Within ML-r2SCAN+rVV10 with HSE06 band edges, the Al₄CO₄(010)/BaO₂(001) heterojunction, coincidence cell 2 is found to have a hole barrier from Al₄CO₄ into BaO₂ of -1.71 eV. Within ML-r2SCAN+rVV10 with HSE06 band edges, the SnO(001)/CuInSe₂(110) heterojunction is found to have a hole barrier from SnO into CuInSe₂ of 0.39 eV. Within ML-r2SCAN+rVV10 with HSE06 band edges, R-3m Ca2PI(10-14) on Pnma SrZrO3(010) is found to have a hole barrier from Ca₂PI into SrZrO₃ of 3.11 eV. the InP(110)/Na₂PtO₂(001) heterojunction was studied in ML-r2SCAN+rVV10 with HSE06 band edges, where its hole barrier from InP into Na₂PtO₂ equals -0.58 eV. Within ML-r2SCAN+rVV10 with HSE06 band edges, the LaOF(001)/Ba₂BiSbO₆(112̄0) heterojunction is found to have a hole barrier from LaOF into Ba₂BiSbO₆ of -1.07 eV. Within ML-r2SCAN+rVV10 with HSE06 band edges, the CaS(100)/Si₃Ge(112) [diamond structure (110)] heterojunction is found to have a hole barrier from CaS into Si₃Ge of -2.15 eV. Pm-3m Sr3BiN(110) on Pca21 ZrO2(110) was studied in ML-r2SCAN+rVV10 with HSE06 band edges, where its hole barrier from Sr₃BiN into ZrO₂ equals 4.07 eV. Within ML-r2SCAN+rVV10 with HSE06 band edges, P63/m LaBr3(10-10) on F-43m CdTe(110) is found to have a hole barrier from LaBr₃ into CdTe of -2.15 eV. Within ML-r2SCAN+rVV10 with HSE06 band edges, the SrMg₂As₂(0001)/CuInSe₂(101) heterojunction is found to have a hole barrier from SrMg₂As₂ into CuInSe₂ of 0.29 eV. the KNO₃(112̄0)/monoclinic Al₂O₃(100) heterojunction was studied in ML-r2SCAN+rVV10 with HSE06 band edges, where its hole barrier from KNO₃ into Al₂O₃ equals -0.98 eV. the RbN₃(101)/TiO₂(100) [P4₂/mnm] heterojunction was studied in ML-r2SCAN+rVV10 with HSE06 band edges, where its hole barrier from RbN₃ into TiO₂ equals 0.85 eV. the ZnSe(100)/CuInS₂(101) heterojunction was studied in ML-r2SCAN+rVV10 with HSE06 band edges, where its hole barrier from ZnSe into CuInS₂ equals -0.29 eV. the MgWO₄(010)/MgSc₂S₄(110) heterojunction was studied in ML-r2SCAN+rVV10 with HSE06 band edges, where its hole barrier from MgWO₄ into MgSc₂S₄ equals -1.97 eV. Within ML-r2SCAN+rVV10 with HSE06 band edges, the ScPtSb(110)/ZnO(112̄0) heterojunction is found to have a hole barrier from ScPtSb into ZnO of 2.63 eV. the BaZrO₃(100)/Mg₃Nb₆O₁₁(101̄0) heterojunction was studied in ML-r2SCAN+rVV10 with HSE06 band edges, where its hole barrier from BaZrO₃ into Mg₃Nb₆O₁₁ equals -3.19 eV. Within ML-r2SCAN+rVV10 with HSE06 band edges, Fm-3m SrF2(111) on I4/mcm SrS2(100) is found to have a hole barrier from SrF₂ into SrS₂ of -5.50 eV. Within ML-r2SCAN+rVV10 with HSE06 band edges, the LaYO₃(110)/GaP(110) heterojunction is found to have a hole barrier from LaYO₃ into GaP of -2.22 eV. the WSe₂(0001)/Hf₂N₂Se(0001) [P3̄m1] heterojunction was studied in ML-r2SCAN+rVV10 with HSE06 band edges, where its hole barrier from WSe₂ into Hf₂N₂Se equals 0.20 eV. the cubic HfO₂(110)/BiTaO₄(010) heterojunction was studied in ML-r2SCAN+rVV10 with HSE06 band edges, where its hole barrier from HfO₂ into BiTaO₄ equals -0.09 eV. the cubic SrZrO₃(110)/Rb₂S₅(001) heterojunction was studied in ML-r2SCAN+rVV10 with HSE06 band edges, where its hole barrier from SrZrO₃ into Rb₂S₅ equals -1.18 eV. Within ML-r2SCAN+rVV10 with HSE06 band edges, R-3m GeSb2Te4(0001) on I41/amd NbBO4(100) is found to have a hole barrier from GeSb₂Te₄ into NbBO₄ of 3.95 eV. Within ML-r2SCAN+rVV10 with HSE06 band edges, the Au₂O₃(110)/NaInS₂(101̄4) heterojunction, coincidence cell 2 is found to have a hole barrier from Au₂O₃ into NaInS₂ of 0.03 eV. Within ML-r2SCAN+rVV10 with HSE06 band edges, the BaO₂(001)/ZnAl₂Te₄(100) heterojunction is found to have a hole barrier from BaO₂ into ZnAl₂Te₄ of 0.39 eV. Fm-3m BaF2(111) on Pm-3m BaSnO3(110) was studied in ML-r2SCAN+rVV10 with HSE06 band edges, where its hole barrier from BaF₂ into BaSnO₃ equals -2.42 eV. Within ML-r2SCAN+rVV10 with HSE06 band edges, the SnF₄(001)/AlF₃(101̄1) heterojunction is found to have a hole barrier from SnF₄ into AlF₃ of 0.41 eV. the FeP₂(101)/Sr₃BiN(100) heterojunction was studied in ML-r2SCAN+rVV10 with HSE06 band edges, where its hole barrier from FeP₂ into Sr₃BiN equals -0.64 eV. the SrSnO₃(010)/cubic GaN(110) heterojunction was studied in ML-r2SCAN+rVV10 with HSE06 band edges, where its hole barrier from SrSnO₃ into GaN equals -1.30 eV. the MgF₂(110)/LaP(100) heterojunction was studied in ML-r2SCAN+rVV10 with HSE06 band edges, where its hole barrier from MgF₂ into LaP equals -6.86 eV. the ScVO₄(100)/CuGaSe₂(101) heterojunction was studied in ML-r2SCAN+rVV10 with HSE06 band edges, where its hole barrier from ScVO₄ into CuGaSe₂ equals -3.38 eV. the Hg₂GeSe₄(001)/In₂S₃(001) heterojunction was studied in ML-r2SCAN+rVV10 with HSE06 band edges, where its hole barrier from Hg₂GeSe₄ into In₂S₃ equals 0.61 eV. the Sb₂Te₂Se(0001)/ZnSiN₂(010) heterojunction was studied in ML-r2SCAN+rVV10 with HSE06 band edges, where its hole barrier from Sb₂Te₂Se into ZnSiN₂ equals 1.86 eV. the YCuS₂(100)/GaBO₃(101̄4) heterojunction was studied in ML-r2SCAN+rVV10 with HSE06 band edges, where its hole barrier from YCuS₂ into GaBO₃ equals 3.36 eV.